Q: What does ML-r2SCAN+rVV10 and r2SCAN give for C2H6KGe4O4P [Fdd2]?
A: The elastic tensor component C12 is 13 GPa.

Task: estimate the ML-r2SCAN result for B2O5Pu [C2/c, no. 15].
Answer: elastic tensor component C12 64 GPa

Q: What does ML-r2SCAN give for Ta4Al2Ga2Sb (tantalum aluminum gallium antimonide) [P-6m2, no. 187]?
A: The elastic tensor component C12 is 110 GPa.

Task: estimate the ML-r2SCAN result for NaSi6 (sodium silicide) [Cmcm, no. 63].
Answer: elastic tensor component C12 42 GPa